Estimates for ideal, clean interfaces

[ML-predicted r²SCAN+rVV10] cubic GeTe(100)/cubic PbS(100) interface: work of separation = 0.65 J/m²